Surrogate-model predictions

Pm-3m TmAu(100) on Pmc21 AlInN2(100) [wurtzite (11-20)] / ML-predicted r2SCAN+rVV10 (remark: this method failed a lab check: work of separation) / work per unit area to separate the interface into two free surfaces: 3.05 J m⁻²
calcium chromate (100) on a silver thiophosphate (010) substrate / ML-predicted r2SCAN+rVV10 / work per unit area to separate the interface into two free surfaces: 0.56 J m⁻²
titanium trialuminide (112) on a cubic lanthanum(111) substrate / ML-predicted r2SCAN+rVV10 / work per unit area to separate the interface into two free surfaces: 2.21 J m⁻²
copper(001) on top of CrB-structured niobium monoboride (111) / ML-predicted r2SCAN+rVV10 (remark: this method has passed no lab check, and failed one on pairs that react) / reversible work per unit area to separate the interface into two free surfaces: 3.4 J m⁻²
Pnma CuSbS2(001) on Pnnm FeSe2(101) / ML-predicted r2SCAN+rVV10 / work per unit area to separate the interface into two free surfaces: 0.44 J m⁻²
Pnma NiGe(001) on P42/mnm ZnF2(100) / ML-predicted r2SCAN+rVV10 (remark: this method failed a lab check: work of separation) / work per unit area to separate the interface into two free surfaces: 0.68 J m⁻²
P213 RuSi(100) on Pnnm PtO2(100) / ML-predicted r2SCAN+rVV10 / work per unit area to separate the interface into two free surfaces: 3.25 J m⁻²
Pd7Se4(110) on a Ba2BiSbO6(10-11) substrate / ML-predicted r2SCAN+rVV10 (remark: this method failed a lab check: work of separation) / work per unit area to separate the interface into two free surfaces: 0.96 J m⁻²
dirhodium phosphide (100) on a LiC(011) substrate / ML-predicted r2SCAN+rVV10 (remark: this method failed a lab check: work of separation) / work per unit area to separate the interface into two free surfaces: 2.44 J m⁻²
Ti2GaC(10-10) on a tantalum monoboride (010) substrate / ML-predicted r2SCAN+rVV10 / work per unit area to separate the interface into two free surfaces: 4.65 J m⁻²
Ir2Si(001) on a Ca3AsN(100) substrate / ML-predicted r2SCAN+rVV10 (remark: this method failed a lab check: work of separation) / work per unit area to separate the interface into two free surfaces: 2.02 J m⁻²
La2BiO2(101) on a copper diselenide (010) substrate / ML-predicted r2SCAN+rVV10 / work per unit area to separate the interface into two free surfaces: 1.47 J m⁻²
cadmium oxide (100) on a Ge2ON2(110) substrate / ML-predicted r2SCAN+rVV10 / work per unit area to separate the interface into two free surfaces: 1.63 J m⁻²
lithium(110) on top of Zr-terminated orthorhombic perovskite-structured calcium zirconate (010) / ML-predicted r2SCAN+rVV10 (remark: this method failed a lab check: a work of adhesion's change between two substrates) / reversible work per unit area to separate the interface into two free surfaces: 1.19 J m⁻²
aluminum(111) on a barium molybdate (001) substrate / ML-predicted r2SCAN+rVV10 (remark: this method failed a lab check: work of separation) / work per unit area to separate the interface into two free surfaces: 0.6 J m⁻²
trinickel silicide (111) on an YCu5(11-21) substrate / ML-predicted r2SCAN+rVV10 / work per unit area to separate the interface into two free surfaces: 3.62 J m⁻²
cadmium(10-11) on a Mo3Ga(111) substrate / ML-predicted r2SCAN+rVV10 / work per unit area to separate the interface into two free surfaces: 2.82 J m⁻²
HfW2(110) on a zinc fluoride (110) substrate / ML-predicted r2SCAN+rVV10 (remark: this method failed a lab check: work of separation) / work per unit area to separate the interface into two free surfaces: 1.94 J m⁻²
titanium monoboride (101) on a tantalum(100) substrate / ML-predicted r2SCAN+rVV10 / work per unit area to separate the interface into two free surfaces: 4.78 J m⁻²
barium metasilicate (001) on a cubic germanium telluride (110) substrate / ML-predicted r2SCAN+rVV10 / work per unit area to separate the interface into two free surfaces: 0.44 J m⁻²
zirconium(10-11) on a zirconium dihydride (101) substrate / ML-predicted r2SCAN+rVV10 / work per unit area to separate the interface into two free surfaces: 2.88 J m⁻²
yttrium hexaboride (111) on a titanium disilicide (010) [Fddd] substrate / ML-predicted r2SCAN+rVV10 / work per unit area to separate the interface into two free surfaces: 2.33 J m⁻²
molybdenum(110) on a niobium-germanium(100) substrate / ML-predicted r2SCAN+rVV10 / work per unit area to separate the interface into two free surfaces: 4.44 J m⁻²
YGe(001) on a Pt5Se4(001) substrate / ML-predicted r2SCAN+rVV10 / work per unit area to separate the interface into two free surfaces: 1.82 J m⁻²